* trigonal Na2Ta2SeS3 (space group P3m1, No. 156): ML-r²SCAN+rVV10 mean linear CTE at 300 K 11 ppm/°C
* P63/mmc Pm(0001) on Cmcm CaSO4(010): ML-r²SCAN+rVV10 with HSE06 band edges (remark: this method failed a lab check; 4f levels left out) n-type Schottky barrier 2.0 eV
* β-Ga2O3/β-(AlxGa1−x)2O3 (x = 0.625) heterostructure grown on β-Al1.5In0.5O3(010): an ML model of a dielectric-dependent hybrid + SOC (remark: this method failed a lab check) valence band discontinuity ΔEv (positive if higher in the first layer) 0.1 eV
* Ge27Sb16Zn10Te47 glass: ML-r²SCAN with HSE06's shift (remark: a learned potential made the glass; this method failed a lab check) estimated optical band gap Eg from the Tauc plot 0.5 eV
* Zr3Ir/6H-SiC(0001): ML-r²SCAN with HSE06 band edges (remark: this method failed a lab check) n-type Schottky barrier 0.7 eV
* rhombohedral Rh5C2 (space group R-3m, No. 166): ML-r²SCAN, quasi-harmonic to first order mean linear thermal expansion coefficient at 300 K from r2SCAN 8 ppm/°C
* hexagonal Li3MgAlInGa3 (space group P-6m2, No. 187): ML-r²SCAN plasma energy 4.5 eV
* Ru host with Al solute at T = 650 K: ML-r²SCAN grain-boundary segregation free energy ΔG_seg -0.4 eV
* cubic calcium indate (CaIn2O4) (space group Fd-3m, No. 227): ML-r²SCAN+U formation energy -2.3 eV per atom
* orthorhombic diboron trisulfide (B2S3) (space group Imm2, No. 44), missing S atom (V(S)): ML-DD-RSH-CAM (remark: further charges may be stable) (0/1+) level relative to the valence band maximum 1.2 eV
* WTe2(001) [Pmn2_1]/Cu2HgSiS4(010) [Pmn2_1] Schottky contact: ML-r²SCAN+rVV10 with HSE06 band edges (remark: this method failed a lab check) n-type Schottky barrier 0.5 eV
* HoRh(110) [Pm-3m]/SrSnO3(010) [Pnma] Schottky contact: ML-r²SCAN+rVV10 with HSE06 band edges (remark: this method failed a lab check; 4f levels left out) n-type Schottky barrier -0.1 eV